Machine-learning estimates, not calculations

1. orthorhombic SrTa$_{2}$O$_{6}$(100)/monoclinic Ca$_{3}$WO$_{6}$(010) interface: estimated r2SCAN+rVV10 interface separation energy 2.46 J m⁻²
2. cubic Al(110)/tetragonal ZnSiAs$_{2}$(101) interface: estimated r2SCAN+rVV10 (remark: this method failed a lab check: work of separation) interface separation energy 0.88 J m⁻²